Crystal, Space group, Case, Method, Remark, Result
"amorphous silicon barium oxynitride (Ba/(Si+Ba) = 0.2, N/(N+O) = 0.44)", -, -, ML-r²SCAN+rVV10, a learned potential made the glass, mean cation coordination number 4.71
Sr16Ca3Y9, P-3m1, -, ML-r2SCAN, -, real part of the dielectric constant at a wavelength of 633 nm -6.0
NiRh5, Cmmm, -, ML-r2SCAN, -, cohesion energy 5.28 eV atom⁻¹
Y6Ag2IrAu, Imm2, -, ML-r2SCAN, -, DOS at EF 0.89 per eV per atom
Si20H24N2O14Rb2, P-1, -, ML-r²SCAN+rVV10, -, estimated volume deformation potential of the band gap aV 1.52 eV
Ca3Mo4Ge4, I-43m, -, ML-PBEsol, -, modulus of elasticity 124 GPa
RhNiZn4Ge2, P-6m2, -, ML-r2SCAN, -, interband ε2 at 2 eV 20.1
BaYAgSeF4, P21/c, (11-1)-oriented surface, ML-r²SCAN+rVV10, -, E − E_VBM of occupied surface states 0.281 eV
Fe15Sn, Pm-3m, -, ML-r2SCAN, -, interband ε2 at 1.25 eV 23.8
Y3Ge3Ti8, Immm, -, ML-r2SCAN, -, product of electrical resistivity ρ and carrier mean free path λ 31.8 ×10⁻¹⁶ Ω m²
C7Ga, I4/mmm, -, ML-r2SCAN, -, K 127 GPa
yttrium oxyselenide (Y2O2Se), P21/m, T = 300 K, ML-r2SCAN, -, median mean free path of heat-carrying phonons 30.2 nm